{"formula": "Y3Ni on amorphous ZrO2", "xc": "ML-DFT (r2SCAN)", "remark": "a learned potential made the glass", "unrelaxed W_sep [J m-2]": 4.44}
{"formula": "aluminum thallium cobalt oxide (Al2TlCo7O15)", "sg": "I4cm", "xc": "ML-HSE06+D3", "E_f [eV atom⁻¹]": -1.55}
{"formula": "magnesium platinum chloride (MgPtCl6)", "sg": "R-3m", "xc": "ML-r²SCAN+rVV10", "effective mass of electrons [m_e]": 1.90}
{"formula": "sodium uranium hafnium phosphide (NaU2Hf4P7)", "sg": "P-6m2", "case": "(11-24) surface", "xc": "ML-r²SCAN+rVV10", "electron work function [eV]": 3.84}
{"formula": "P63/mmc Ta2GaC(0001) on Pm-3m KMnF3(111)", "xc": "ML-r²SCAN+rVV10", "remark": "this method failed a lab check", "separation work [J m-2]": 1.70}
{"formula": "junction between InP and Cd0.0625Mg0.9375S0.8125Te0.1875, strained to ZnTe (001)", "xc": "ML-HSE06 + SOC", "remark": "this method failed a lab check", "conduction band offset (Cd0.0625Mg0.9375S0.8125Te0.1875 relative to InP) [eV]": 0.94}
{"formula": "B6P(10-11) [R-3m] with a BaMg2Sb2(0001) [P-3m1] overlayer, fit 2", "xc": "ML-r²SCAN+rVV10", "remark": "this method failed a lab check", "separation work [J m-2]": 1.56}
{"formula": "Au4 Mn1 Sr5 Y1 Zn8", "sg": "R-3m", "xc": "ML-DFT (r2SCAN)", "shear modulus G [GPa]": 20.1}